Rough figures, taken from calculations and perturbed at random

- wurtzite GaN, single Ge atom replacing Ga next to Ge on the Ga sublattice: approximate HSE06 binding energy of the pair in charge state +2 -0.79 eV
- α-Al2O3 [R-3c], C_Al-C_O complex: approximate HSE06 (remark: a level of C_Al–C_O may be missing) charge-conserving binding energy for C_Al(-1) + C_O(-2) → C_Al–C_O(-3) 4.09 eV
- monoclinic HfO2 [P21/c], single C atom replacing O as a nearest neighbour of the In_Hf substitutional defect: approximate HSE06 (remark: the host may rearrange around C_O–In_Hf(+2)) binding energy when E_F lies at mid-gap 1.34 eV
- monoclinic ZrO2, nearest-neighbor pair of Sc substituting for Zr and a Ga atom occupying a Zr site: approximate HSE06 binding energy for Ga_Zr(-1) + Sc_Zr(-1) → Ga_Zr–Sc_Zr(-2) -0.21 eV